Rough figures, taken from calculations and perturbed at random

With approximate HSE06, we obtain for S on O's site next to Sn on Si's site in α-quartz SiO2 (P3221) a pairing energy ((S_O–Sn_Si)^{×} from S_O^{×} + Sn_Si^{×}, positive if bound) of 0.74 eV.

With approximate HSE06, we obtain for a N dopant on an O site next to a Ga dopant on a Hf site (N_O–Ga_Hf) in ordered Hf0.5Zr0.5O2 (Pc) (an ordered alloy) a pairing energy ((Ga_Hf–N_O)′′ from Ga_Hf′ + N_O′, positive if bound) of 0.28 eV.

With approximate HSE06, we obtain for an Y dopant on a Hf site next to a C dopant on an O site (Y_Hf–C_O) in monoclinic HfO2 (P2_1/c) a pairing energy ((C_O–Y_Hf)^{•••} from C_O^{••••} + Y_Hf′, positive if bound) of 1.48 eV.

Calculations on a Ta dopant on a Zr site next to a Sr dopant on a Zr site (Ta_Zr–Sr_Zr) in m-ZrO2 with approximate HSE06 (remark: the host may rearrange around Sr_Zr–Ta_Zr(+1); the host may rearrange around Sr_Zr(0)) yield a pairing energy ((Sr_Zr–Ta_Zr)^{•} from Sr_Zr^{×} + Ta_Zr^{•}, positive if bound) of 0.4 eV.

Calculations on B on Ga's site next to C on N's site in wurtzite GaN (P63mc) with approximate HSE06 (remark: B_Ga–C_N(+3) has rearranged away from the named sites; the host may rearrange around C_N(+3)) yield a pairing energy ((B_Ga–C_N)^{•••} from B_Ga^{×} + C_N^{•••}, positive if bound) of 2.26 eV.

Calculations on a N dopant on an As site next to a Cu dopant on a Ga site (N_As–Cu_Ga) in zinc-blende GaAs (F-43m) with approximate HSE06 yield a pairing energy (neutral defects, positive if bound) of 0.6 eV.

With approximate HSE06, we obtain for a Cl dopant on a C site next to a B dopant on a C site (Cl_C–B_C) in 4H-SiC (P6_3mc) a pairing energy ((B_C–Cl_C)^{•} from B_C′ + Cl_C^{••}, positive if bound) of 0.89 eV.

With approximate HSE06, we obtain for a vacancy on the Ga sublattice next to a Be dopant on a Ga site (V_Ga–Be_Ga) in CuAu-type In0.5Ga0.5As (an ordered alloy) (remark: Be_Ga–v_Ga(-1) can rearrange into a lower defect; Be_Ga–v_Ga can rearrange into a lower defect; v_Ga can rearrange into a lower defect) a pairing energy ((Be_Ga–V_Ga)′ from Be_Ga′ + V_Ga′ + h⁺, positive if bound) of 0.58 eV.

Calculations on Al on Ga's site next to N on O's site in β-Ga2O3 (C2/m) with approximate HSE06 (remark: Al_Ga–N_O(+4) has rearranged away from the named sites; the host may rearrange around Al_Ga–N_O(+4)) yield a pairing energy ((Al_Ga–N_O)^{••••} from Al_Ga^{×} + N_O^{••••}, positive if bound) of -0.31 eV.

With approximate HSE06, we obtain for a vacancy on the O sublattice next to a Ge dopant on an Y site (V_O–Ge_Y) in cubic Y2O3 (remark: some electrons of Ge_Y(-2) may be the host's own) a pairing energy ((Ge_Y–V_O)′′ from Ge_Y′′ + V_O^{×}, positive if bound) of 1.34 eV.

Calculations on a Zr dopant on an Al site next to a Ti dopant on an Al site (Zr_Al–Ti_Al) in corundum (Al2O3) with approximate HSE06 yield a pairing energy ((Ti_Al–Zr_Al)′ from Ti_Al′ + Zr_Al^{×}, positive if bound) of 1.34 eV.

With approximate HSE06, we obtain for a N dopant on an O site next to a Hf dopant on a La site (N_O–Hf_La) in hexagonal La2O3 (remark: the host may rearrange around Hf_La–N_O(+6); Hf_La–N_O(+6) may not be converged; the host may rearrange around N_O(+5); N_O(+5) may not be converged) a pairing energy ((Hf_La–N_O)^{••••••} from Hf_La^{•} + N_O^{•••••}, positive if bound) of 0.61 eV.

Calculations on a Mg dopant on an Al site next to a Ga dopant on an Al site (Mg_Al–Ga_Al) in wurtzite AlN with approximate HSE06 yield a pairing energy (neutral defects, positive if bound) of 0.73 eV.

Calculations on a B dopant on a Mg site next to a B dopant on a Mg site (B_Mg–B_Mg) in periclase (MgO) with approximate HSE06 yield a pairing energy (EF at the VBM, positive if bound) of 0.89 eV.

Calculations on a S-vacancy complex (V_Si–S_Si) in diamond cubic Si with approximate HSE06 yield a pairing energy (EF at midgap, positive if bound) of 2.84 eV.

Calculations on a F dopant on an O site next to an Al dopant on a Sn site (F_O–Al_Sn) in rutile SnO2 with approximate HSE06 yield a pairing energy (neutral defects, positive if bound) of 2.85 eV.

With approximate HSE06, we obtain for a C dopant on a Si site next to a C dopant on a Si site (C_Si–C_Si) in β-Si3N4 (P6_3/m) a pairing energy ((C_Si–C_Si)^{•} from C_Si^{×} + C_Si^{•}, positive if bound) of 1.33 eV.

With approximate HSE06, we obtain for antisite Si on the Hf sublattice next to a N dopant on an O site (Si_Hf–N_O) in HfSiO4 (I4_1/amd) a pairing energy ((N_O–Si_Hf)′′ from N_O′ + Si_Hf′, positive if bound) of 0.7 eV.

With approximate HSE06, we obtain for substitutional S next to substitutional In (S_Ge–In_Ge) in diamond-cubic Ge a pairing energy (EF at midgap, positive if bound) of 1.05 eV.

Calculations on a vacancy on the Ga sublattice next to a Sn dopant on a Ga site (V_Ga–Sn_Ga) in InGaZnO4 (P2/m) (an ordered alloy) with approximate HSE06 (remark: the host may rearrange around v_Ga(0); v_Ga can rearrange into a lower defect) yield a pairing energy (EF at midgap, positive if bound) of 1.2 eV.

Calculations on substitutional Sn next to substitutional Mg (Sn_C–Mg_C) in diamond (C) with approximate HSE06 yield a pairing energy ((Mg_C–Sn_C)^{×} from Mg_C^{×} + Sn_C^{×}, positive if bound) of 5.4 eV.

Calculations on a vacancy on the O sublattice next to a Mg dopant on an Al site (V_O–Mg_Al) in rhombohedral LaAlO3 with approximate HSE06 yield a pairing energy ((Mg_Al–V_O)^{×} from Mg_Al′ + V_O^{•}, positive if bound) of 0.03 eV.

With approximate HSE06, we obtain for interstitial O next to a Ti dopant on an In site (O_i–Ti_In) in c-In2O3 a pairing energy (EF at midgap, positive if bound) of 0.98 eV.

With approximate HSE06, we obtain for an O dopant on a S site next to a F dopant on a S site (O_S–F_S) in 2H-MoS2 a pairing energy ((F_S–O_S)′ from F_S′ + O_S^{×}, positive if bound) of 0.25 eV.